Estimates, from a fitted model

# ML-estimated lattice constant [Å]; ML-estimated maximum zone-centre phonon frequency [cm⁻¹]; ML-estimated bulk modulus [GPa]; ML-estimated Debye characteristic temperature [kelvin]; ML-estimated temperature of fusion [kelvins]
Li2NiSn3Se8 (Fd-3m) is 10.90 290 46 210 920
TlAsIr5 (P4/mmm) is 4.046 260 210 210 1500
Cs3TeS3Br (R3m) is 10.75 410 13 130 800
Ce3Mg0.4Be0.1SiS7 (P6_3) is 10.79 540 65 290 1800
TiSiRh3 (Pm-3m) is 4.830 360 220 390 1800
V3Ag2TeO6 (P-62m) is 6.181 720 110 340 1400
K3Li3Al2F12 (Ia-3d) is 9.67 680 47 440 1100
Li2SrP4O12 (P4/nbm) is 9.08 1200 59 480 1100